Estimates for ideal, clean interfaces

estimated r2SCAN+rVV10 predicts that a zirconium monotelluride (101̄0) (P6̄m2)/terbium arsenide (100) (Fm3̄m) stack has a W_sep of 0.47 J m-2. estimated r2SCAN+rVV10 predicts that a PtSn₂(111) (Fm3̄m)/calcium titanate (010) (Pnma) stack (remark: this method failed a lab check: work of separation) has a W_sep of 0.77 J m-2. estimated r2SCAN+rVV10 gives a lanthanum oxybromide (001) (P4/nmm)/cesium auride (100) (Pm3̄m) stack a W_sep of 0.38 J m-2. estimated r2SCAN+rVV10 predicts that P63/mcm Ti5Si3(10-10) on Pm-3m TiTc(110) has a W_sep of 5.17 J m-2. estimated r2SCAN+rVV10 predicts that F-43m CuBr(110) on I41/a SrAu2O4(110) has a W_sep of 0.92 J m-2. estimated r2SCAN+rVV10 predicts that a Pd₃S(110) (Cmcm)/cobalt aluminide (110) (Pm3̄m) stack has a W_sep of 3.12 J m-2. estimated r2SCAN+rVV10 gives platinum(111) deposited on W-terminated tungsten carbide-structured tungsten carbide (0001) (remark: this method has passed no lab check, and failed one on pairs that react) a W_sep of 5.69 J m-2. estimated r2SCAN+rVV10 predicts that a magnesium(101̄1) (P6₃/mmc)/CaGa₂As₂(112̄0) (R3̄m) stack (remark: this method failed a lab check: work of separation) has a W_sep of 1.24 J m-2.